Estimates, from a fitted model

For each compound: ML-estimated formation enthalpy per atom [eV/at.]; ML-estimated shear modulus [GPa]; ML-estimated bulk modulus B [GPa]; ML-estimated thermal conductivity [W/(m K)]
Cl₄O₇TlTm₃: -2.37 22.1 58 1.88
Pt₄Zr: -0.80 95 240 21.6
Im3̄m MgNb: 0.07 40.1 80 33.4
Co₂O₅Rb₆: -1.38 10.8 34 1.15
ClO₃: -0.12 6.5 10 2.17
Ti2CoNi: -0.40 48.4 150 21.9
N₃Ti: -0.55 62 100 10.8
CoBr3: -0.59 8.9 15 1.28